Rough figures, taken from calculations and perturbed at random.

Property: vacancy formation energy; system: Au-vacancy-assisted migration of Au-site Ti in fcc gold; approximate r²SCAN value: 0.11 eV.
With approximate r2SCAN+rVV10 with HSE06 band edges, the valence band lineup (Dy2O3 measured from LaAlO3) for Ia-3 Dy2O3(110) on R-3c LaAlO3(11-20) (remark: 4f levels left out) is 0.8 eV.
The approximate r2SCAN+rVV10 with HSE06 band edges conduction band lineup (HfNBr measured from In2Se3-tet) for a HfNBr/In2Se3-tet van der Waals heterostructure is about -0.44 eV.
When a Σ11(113) GB in Rh with substitutional Si at the compressed site (2× supercell) is treated with approximate r2SCAN (VASP, on a learned potential's structure, coarse mesh), the average segregation energy per defect is about 0.30 eV.
The predicted E_seg (relative to bulk Si0.5Ge0.5) for an interstitial Na atom at the Si0.5Ge0.5-on-Ge(001) interface (0.78×10¹⁴ cm⁻²) (remark: the alloy is an ordered stand-in), using approximate r²SCAN, is -0.04 eV.
With approximate r²SCAN, the ΔEm for migration in the (0 0 1) plane for N migration by the interstitial mechanism in SnO (P4/nmm, tetragonal, charge -1) (remark: In r2SCAN a form with the displaced host atom further from the guest, or the host further rearranged, lies up to 0.5 eV below the lowest compact form) is about 1.37 eV.
Evaluating the conduction band lineup (Zn0.625Mg0.375Se0.1875Te0.8125 measured from GaSb) for the GaSb–Zn0.625Mg0.375Se0.1875Te0.8125 heterointerface on a (110) GaSb substrate (remark: this method failed a lab check: barrier for electrons) with approximate HSE06 + spin-orbit coupling gives 0.49 eV.
The approximate r2SCAN+rVV10 with HSE06 band edges data give the n-type Schottky barrier for the Y4C5(010) [Pbam]/Mg2Sn(110) [Fm-3m] contact (remark: this method failed a lab check: a barrier's change between two metals on one substrate) as about 0.1 eV.
Approximate r²SCAN predicts the E_rel (lowest found at r = 3.45 Å, q = +3, zero at the nearest pair) for a nearest-neighbor Vac_O–As_Ge pair in rutile germania (P42/mnm) to be -0.17 eV.
Applied to a substitutional Sn impurity (Ga or In site) at the In0.5Ga0.5As/InP(001) interface (1.43×10¹⁴ cm⁻²), approximate HSE06 gives the dopant energy on the In lattice site in the second In0.5Ga0.5As atomic layer from the interface, relative to the primary interface site as about -0.03 eV.
